Estimated by a model fitted to DFT

formula	symmetry	case	method	remark	result
bulk 2H-MoS2	-	Ga_S-Mn_i complex	estimated HSE06	-	binding energy of the complex formed via Ga_S(-1) + Mn_i(+1) → Ga_S–Mn_i(0) 1.15 eV
zinc-blende GaAs	-	La on Ga's site next to Re on Ga's site	estimated HSE06	-	binding energy (positive if they attract) (La_Ga(0) + Re_Ga(+1) → La_Ga–Re_Ga(+1)) 0.18 eV
wurtzite ZnO	-	complex of the I_O substitutional defect and Mg on the Zn sublattice at nearest-neighbour separation	ML-HSE06	-	charge-neutral pair binding energy 0.01 eV
Y2O3	Ia-3	N in interstitial configuration with charge +1, bixbyite	ML-predicted HSE06	-	diffusion barrier 1.79 eV
AlAs	F-43m	+2 state of Ca atom at an interstitial site, zinc-blende	ML-r2SCAN	-	activation energy for migration 1.51 eV
rutile SnO2	P42/mnm	As on O's site next to Ti on Sn's site	ML-predicted HSE06	-	charge-conserving binding energy for As_O(+5) + Ti_Sn(+1) → As_O–Ti_Sn(+6) 0.79 eV
zinc-blende InP	-	nickel interstitial beside interstitial nitrogen	ML-HSE06	shallow levels aren't counted	transition level above valence band (+1/0) 0.63 eV
AlN	P63mc	interstitial Si diffusion, wurtzite, charge +2	ML-predicted r2SCAN	-	migration barrier 1.34 eV
cubic Sc2O3	Ia-3	single Y atom replacing Sc in the first coordination shell of W on the Sc sublattice	ML-estimated HSE06	shallow levels aren't counted	-1/-2 thermodynamic level (from VBM) 5.37 eV
monoclinic ZrO2	P21/c	nearest-neighbour pair of Ba at a site normally held by Zr and the Cl_i defect	estimated HSE06	shallow levels aren't counted	ε(+3/+2) − E_V 0.22 eV
hexagonal La2O3	P-3m1	one Mg atom in place of a host La atom next to a single La vacancy	ML-predicted HSE06	-	binding energy associated with Mg_La(-1) + v_La(0) → Mg_La–v_La(-1) 0.57 eV
crystalline InGaZnO4, with Ga and Zn ordered in rows	-	nearest-neighbor pair of Sr substituting for In and P substituting for Zn	ML-predicted HSE06	-	binding energy (positive if they attract) (P_Zn(+1) + Sr_In(-1) → P_Zn–Sr_In(0)) 0.56 eV
monoclinic HfO2	-	In in place of one Hf atom beside I on the O site	ML-estimated HSE06	-	binding energy (positive if they attract) (I_O(+5) + In_Hf(+1) → I_O–In_Hf(+6)) 1.9 eV
α-Al2O3	R-3c	Li occupying one Al site paired with the Be-on-Al substitution at nearest-neighbour distance	ML-HSE06	-	binding energy (positive if they attract) (Be_Al(-1) + Li_Al(-2) → Be_Al–Li_Al(-3)) -0.94 eV
4H-SiC	-	Be on Si's site next to Pt on C's site	ML-predicted HSE06	shallow levels aren't counted	transition level for 0/-1 relative to the VBM 1.87 eV
bulk 2H-WSe2	-	P on Se's site next to interstitial Co	ML-HSE06	-	binding energy associated with P_Se(-1) + Co_i(+1) → P_Se–Co_i(0) 0.64 eV